| Formula | Space group | Method | Electron polaron mass [m_e] |
|---|---|---|---|
| Pb2Rh2O5 | P1 | ML-r2SCAN | 2.00 |
| Al2SrGeO3N2 | P2_12_12_1, No. 19 | ML-r2SCAN | 0.56 |
| AgH2PO4 | Pna21 | ML-r2SCAN | 0.98 |
| Ag6Y2O2Br7Cl | P4mm, No. 99 | ML-r2SCAN | 0.49 |
| Cs2Te5 | Cmcm | ML-r2SCAN+rVV10 and r2SCAN | 0.51 |
| monoclinic HoP5O14 | C2/c, No. 15 | ML-r2SCAN | 0.86 |
| Mg2Si4SnAs5 | P3_121, No. 152 | ML-r2SCAN | 0.44 |
| WGaLaO6 | P-31c, No. 163 | ML-r2SCAN | 2.34 |
| Cd6Te5S | Cm, No. 8 | ML-r2SCAN | 0.108 |
| TcPO4F | P1, No. 1 | ML-r2SCAN | 5.3 |
| Ga2SiO4CN2 | P-1, No. 2 | ML-r2SCAN | 0.84 |
| HfAl2CaO6 | Pbca, No. 61 | ML-r2SCAN | 2.85 |
| Sn2Li2TeSe2 | R-3m, No. 166 | ML-r2SCAN | 0.335 |
| AsScF6 | R-3, No. 148 | ML-r2SCAN | 10.3 |
| Au3Tm3Sb4 | I-43d, No. 220 | ML-r2SCAN | 0.253 |
| Ge(PO4)F | Pnma | ML-r2SCAN | 0.78 |
| ZnCa2SrO4 | Cmcm, No. 63 | ML-r2SCAN | 0.64 |
| In4Y2O9 | Immm, No. 71 | ML-r2SCAN | 0.398 |
| Ba4BiAsSe | I4mm | ML-r2SCAN+rVV10 and r2SCAN | 0.401 |
| LiSr(CO3)(OH) | Pmn21 | ML-r2SCAN | 1.31 |
| CdCaBaF6 | Imma, No. 74 | ML-r2SCAN | 2.06 |
| Ag3AsO4 (silver(I) arsenate) | P6_3, No. 173 | ML-r2SCAN | 0.52 |
| Ba7HfAs6O18 | R-3, No. 148 | ML-r2SCAN | 4.3 |
| SnSc2Se4 | I4/mcm, No. 140 | ML-r2SCAN+rVV10 and r2SCAN | 0.56 |